{"formula": "amorphous Ti72La20Ta8 oxide", "xc": "ML-r²SCAN+rVV10", "remark": "a learned potential made the glass", "cation coordination number (mean)": 6.1}
{"formula": "amorphous Ba46Zr28Sr26 oxynitride with 49% N", "xc": "ML-r²SCAN+rVV10", "remark": "a learned potential made the glass", "cation coordination number (mean)": 5.3}
{"formula": "melt-quenched amorphous HfO2-Al2O3-PbO (molar ratio 90.9:7:2.1)", "xc": "ML-r²SCAN+rVV10", "remark": "a learned potential made the glass", "cation coordination number (mean)": 6.2}
{"formula": "melt-quenched amorphous Al2O3–Nb2O5–La2O3 (65 mol% Al2O3, 29 mol% Nb2O5, 6 mol% La2O3)", "xc": "ML-r²SCAN+rVV10", "remark": "a learned potential made the glass", "cation coordination number (mean)": 5.1}
{"formula": "melt-quenched amorphous SnO2–ZnO–SiO2 (59 mol% SnO2, 26 mol% ZnO, 15 mol% SiO2)", "xc": "ML-r²SCAN+rVV10", "remark": "a learned potential made the glass", "cation coordination number (mean)": 5.2}
{"formula": "amorphous Si75Y9Ba8B8 oxynitride with 22% N", "xc": "ML-r²SCAN+rVV10", "remark": "a learned potential made the glass", "cation coordination number (mean)": 4.4}
{"formula": "melt-quenched amorphous SnO2–Al2O3–In2O3 (64.9 mol% SnO2, 25.7 mol% Al2O3, 9.5 mol% In2O3)", "xc": "ML-r²SCAN+rVV10", "remark": "a learned potential made the glass", "cation coordination number (mean)": 5.4}
{"formula": "melt-quenched amorphous SiO2–Al2O3–ZnO (58 mol% SiO2, 18.3 mol% Al2O3, 23.7 mol% ZnO)", "xc": "ML-r²SCAN+rVV10", "remark": "a learned potential made the glass", "cation coordination number (mean)": 4.1}
{"formula": "melt-quenched amorphous Ta2O5–Al2O3–Ga2O3 (55 mol% Ta2O5, 32 mol% Al2O3, 13 mol% Ga2O3)", "xc": "ML-r²SCAN+rVV10", "remark": "a learned potential made the glass", "cation coordination number (mean)": 5.1}
{"formula": "melt-quenched amorphous ZnO–In2O3–TeO2 (63 mol% ZnO, 23.5 mol% In2O3, 13.6 mol% TeO2)", "xc": "ML-r²SCAN+rVV10", "remark": "a learned potential made the glass", "cation coordination number (mean)": 4.8}
{"formula": "melt-quenched amorphous SnO2-SiO2-ZrO2 (molar ratio 63:31:6)", "xc": "ML-r²SCAN+rVV10", "remark": "a learned potential made the glass", "cation coordination number (mean)": 5.2}
{"formula": "melt-quenched amorphous In2O3-SnO2-TeO2 (molar ratio 65.3:24.8:9.9)", "xc": "ML-r²SCAN+rVV10", "remark": "a learned potential made the glass", "cation coordination number (mean)": 5.6}
{"formula": "melt-quenched amorphous Hf0.61Na0.27Zr0.12O1.22N0.25", "xc": "ML-r²SCAN+rVV10", "remark": "a learned potential made the glass", "cation coordination number (mean)": 5.9}
{"formula": "melt-quenched amorphous Y2O3–ZrO2–TiO2–B2O3 (41.7 mol% Y2O3, 25.8 mol% ZrO2, 22.7 mol% TiO2, 9.8 mol% B2O3)", "xc": "ML-r²SCAN+rVV10", "remark": "a learned potential made the glass", "cation coordination number (mean)": 6.1}
{"formula": "melt-quenched amorphous Al0.84Y0.08Sr0.08O0.63N0.56", "xc": "ML-r²SCAN+rVV10", "remark": "a learned potential made the glass", "cation coordination number (mean)": 4.5}
{"formula": "melt-quenched amorphous TiO2–Nb2O5 (66.7 mol% TiO2, 33.3 mol% Nb2O5)", "xc": "ML-r²SCAN+rVV10", "remark": "a learned potential made the glass", "cation coordination number (mean)": 5.6}
{"formula": "melt-quenched amorphous Hf0.95Al0.05O1.2N0.52", "xc": "ML-r²SCAN+rVV10", "remark": "a learned potential made the glass", "cation coordination number (mean)": 6.0}
{"formula": "melt-quenched amorphous Ta2O5-Y2O3 (molar ratio 79:21)", "xc": "ML-r²SCAN+rVV10", "remark": "a learned potential made the glass", "cation coordination number (mean)": 6.0}
{"formula": "melt-quenched amorphous HfO2-TiO2-WO3 (molar ratio 89:6:5)", "xc": "ML-r²SCAN+rVV10", "remark": "a learned potential made the glass", "cation coordination number (mean)": 6.3}
{"formula": "melt-quenched amorphous P2O5–Nb2O5–La2O3–TiO2 (61.8 mol% P2O5, 10 mol% Nb2O5, 10 mol% La2O3, 18.2 mol% TiO2)", "xc": "ML-r²SCAN+rVV10", "remark": "a learned potential made the glass", "cation coordination number (mean)": 4.7}
{"formula": "melt-quenched amorphous HfO2–Al2O3–Ta2O5 (63.9 mol% HfO2, 30.6 mol% Al2O3, 5.4 mol% Ta2O5)", "xc": "ML-r²SCAN+rVV10", "remark": "a learned potential made the glass", "cation coordination number (mean)": 5.6}
{"formula": "amorphous Fe50Ti35Ba15 oxide", "xc": "ML-r²SCAN+rVV10", "remark": "a learned potential made the glass", "cation coordination number (mean)": 5.7}
{"formula": "melt-quenched amorphous GeO2–HfO2–CaO–Bi2O3 (63.5 mol% GeO2, 18.8 mol% HfO2, 13.5 mol% CaO, 4.2 mol% Bi2O3)", "xc": "ML-r²SCAN+rVV10", "remark": "a learned potential made the glass", "cation coordination number (mean)": 5.0}
{"formula": "melt-quenched amorphous Al2O3–La2O3–Li2O (62 mol% Al2O3, 28 mol% La2O3, 10 mol% Li2O)", "xc": "ML-r²SCAN+rVV10", "remark": "a learned potential made the glass", "cation coordination number (mean)": 5.0}
{"formula": "melt-quenched amorphous SiO2-BaO (molar ratio 93:7)", "xc": "ML-r²SCAN+rVV10", "remark": "a learned potential made the glass", "cation coordination number (mean)": 4.2}
{"formula": "melt-quenched amorphous Al2O3–BaO (57.5 mol% Al2O3, 42.5 mol% BaO)", "xc": "ML-r²SCAN+rVV10", "remark": "a learned potential made the glass", "cation coordination number (mean)": 5.0}
{"formula": "amorphous Ag58Y42 oxide", "xc": "ML-r²SCAN+rVV10", "remark": "a learned potential made the glass", "cation coordination number (mean)": 5.3}
{"formula": "amorphous Zn52Se31Si17 oxide", "xc": "ML-r²SCAN+rVV10", "remark": "a learned potential made the glass", "cation coordination number (mean)": 4.2}
{"formula": "melt-quenched amorphous PbO–In2O3–SnO2 (59.8 mol% PbO, 22 mol% In2O3, 18.3 mol% SnO2)", "xc": "ML-r²SCAN+rVV10", "remark": "a learned potential made the glass", "cation coordination number (mean)": 4.8}
{"formula": "melt-quenched amorphous SrO–ZrO2–Y2O3 (51.7 mol% SrO, 36 mol% ZrO2, 12.4 mol% Y2O3)", "xc": "ML-r²SCAN+rVV10", "remark": "a learned potential made the glass", "cation coordination number (mean)": 6.0}
{"formula": "amorphous W52Si36Cu12 oxide", "xc": "ML-r²SCAN+rVV10", "remark": "a learned potential made the glass", "cation coordination number (mean)": 4.6}
{"formula": "melt-quenched amorphous Al2O3–MgO–SiO2 (41.8 mol% Al2O3, 46.8 mol% MgO, 11.3 mol% SiO2)", "xc": "ML-r²SCAN+rVV10", "remark": "a learned potential made the glass", "cation coordination number (mean)": 4.5}